Within ML-r2SCAN, non-crystalline TiHfSiON (14.5 at.% Ti, 11.6 at.% Hf, 9.2 at.% Si, 53.1 at.% O and 11.7 at.% N) (remark: a learned potential made the glass) is found to have a static relative permittivity of 17.9.
Within ML-r2SCAN, non-crystalline tantalum barium oxide (Ba/(Ta+Ba) = 0.48) (remark: a learned potential made the glass) is found to have a static relative permittivity of 14.0.
Within ML-r2SCAN, non-crystalline tin indium germanium oxide (In/(Sn+In+Ge) = 0.34, Ge/(Sn+In+Ge) = 0.11) (remark: a learned potential made the glass) is found to have a static relative permittivity of 14.7.
non-crystalline Ge–Sb–Se (15 at.% Ge, 3 at.% Sb and 82 at.% Se) was studied in ML-r2SCAN (remark: a learned potential made the glass), where its static relative permittivity equals 8.7.
Within ML-r2SCAN, non-crystalline In–Ge–Se (17 at.% In, 19 at.% Ge and 64 at.% Se) (remark: a learned potential made the glass) is found to have a static relative permittivity of 12.7.
non-crystalline SiBCN (atomic ratio Si:B:C:N = 3:17:75:5, 2.937 g/cm3) was studied in ML-r2SCAN (remark: a learned potential made the glass), where its static relative permittivity equals 13.1.
non-crystalline Ge–Te–S (13 at.% Ge, 7 at.% Te and 80 at.% S) was studied in ML-r2SCAN (remark: a learned potential made the glass), where its static relative permittivity equals 6.27.
Within ML-r2SCAN, non-crystalline AlLaZrSiON (13.6 at.% Al, 13.6 at.% La, 8.1 at.% Zr, 3.5 at.% Si, 55.7 at.% O and 5.5 at.% N) (remark: a learned potential made the glass) is found to have a static relative permittivity of 17.6.
Within ML-r2SCAN, non-crystalline hafnium silicon aluminum oxide (Si/(Hf+Si+Al) = 0.3, Al/(Hf+Si+Al) = 0.24) (remark: a learned potential made the glass) is found to have a static relative permittivity of 10.8.
non-crystalline hafnium tantalum aluminum niobium oxide (Ta/(Hf+Ta+Al+Nb) = 0.26, Al/(Hf+Ta+Al+Nb) = 0.18, Nb/(Hf+Ta+Al+Nb) = 0.17) was studied in ML-r2SCAN (remark: a learned potential made the glass), where its static relative permittivity equals 17.2.
non-crystalline zinc silicon oxide (Si/(Zn+Si) = 0.13) was studied in ML-r2SCAN (remark: a learned potential made the glass), where its static relative permittivity equals 11.0.
amorphous Zr14Ge6Te80 was studied in ML-r2SCAN (remark: a learned potential made the glass), where its static relative permittivity equals 28.8.
Within ML-r2SCAN, non-crystalline SiBMgON (27.8 at.% Si, 12.6 at.% B, 1.7 at.% Mg, 21.4 at.% O and 36.5 at.% N) (remark: a learned potential made the glass) is found to have a static relative permittivity of 6.36.
non-crystalline aluminum germanium boron silicon oxide (Ge/(Al+Ge+B+Si) = 0.25, B/(Al+Ge+B+Si) = 0.21, Si/(Al+Ge+B+Si) = 0.14) was studied in ML-r2SCAN (remark: a learned potential made the glass), where its static relative permittivity equals 6.09.
amorphous Al63Zr37 oxynitride with 66% N was studied in ML-r2SCAN (remark: a learned potential made the glass), where its static relative permittivity equals 17.2.
non-crystalline barium titanium oxide (Ti/(Ba+Ti) = 0.29) was studied in ML-r2SCAN (remark: a learned potential made the glass), where its static relative permittivity equals 16.0.
Within ML-r2SCAN, amorphous Mo95Zr5 oxynitride with 50% N (remark: a learned potential made the glass) is found to have a static relative permittivity of 22.8.
Within ML-r2SCAN, amorphous Ta65Si30Cu5 oxide (remark: a learned potential made the glass) is found to have a static relative permittivity of 12.2.
Within ML-r2SCAN, non-crystalline germanium gallium oxide (Ga/(Ge+Ga) = 0.18) (remark: a learned potential made the glass) is found to have a static relative permittivity of 6.49.
Within ML-r2SCAN, amorphous Si67B33 oxide (remark: a learned potential made the glass) is found to have a static relative permittivity of 3.64.
amorphous Hf57Y43 oxide was studied in ML-r2SCAN (remark: a learned potential made the glass), where its static relative permittivity equals 19.3.
Within ML-r2SCAN, non-crystalline LaCaON (25.8 at.% La, 21.1 at.% Ca, 39.2 at.% O and 13.8 at.% N) (remark: a learned potential made the glass) is found to have a static relative permittivity of 22.6.
Within ML-r2SCAN, non-crystalline titanium lanthanum aluminum oxide (La/(Ti+La+Al) = 0.4, Al/(Ti+La+Al) = 0.13) (remark: a learned potential made the glass) is found to have a static relative permittivity of 22.8.
Within ML-r2SCAN, amorphous Si71B29 oxynitride with 45% N (remark: a learned potential made the glass) is found to have a static relative permittivity of 5.24.
Within ML-r2SCAN, non-crystalline AlSiON (24.4 at.% Al, 15.6 at.% Si, 44.4 at.% O and 15.6 at.% N) (remark: a learned potential made the glass) is found to have a static relative permittivity of 7.8.
Within ML-r2SCAN, non-crystalline silicon bismuth aluminum oxide (Bi/(Si+Bi+Al) = 0.38, Al/(Si+Bi+Al) = 0.21) (remark: a learned potential made the glass) is found to have a static relative permittivity of 11.2.
non-crystalline SiBCaON (34.2 at.% Si, 4.6 at.% B, 3.4 at.% Ca, 16.2 at.% O and 41.6 at.% N) was studied in ML-r2SCAN (remark: a learned potential made the glass), where its static relative permittivity equals 7.9.
Within ML-r2SCAN, amorphous Al43Ti24Zr21Sr12 oxide (remark: a learned potential made the glass) is found to have a static relative permittivity of 15.3.
non-crystalline zirconium aluminum yttrium oxide (Al/(Zr+Al+Y) = 0.41, Y/(Zr+Al+Y) = 0.08) was studied in ML-r2SCAN (remark: a learned potential made the glass), where its static relative permittivity equals 17.3.
Within ML-r2SCAN, amorphous Si52H27C10N11 at 2.484 g/cm³ (remark: a learned potential made the glass) is found to have a static relative permittivity of 13.2.
non-crystalline Ta–As–Se (30 at.% Ta, 29 at.% As and 41 at.% Se) was studied in ML-r2SCAN (remark: a learned potential made the glass), where its static relative permittivity equals 16.8.
non-crystalline gallium titanium oxide (Ti/(Ga+Ti) = 0.29) was studied in ML-r2SCAN (remark: a learned potential made the glass), where its static relative permittivity equals 14.8.